crystal, space group, method, interband ε2 (3 eV)
CuGeTe, #31, ML-r2SCAN meta-GGA, 14.4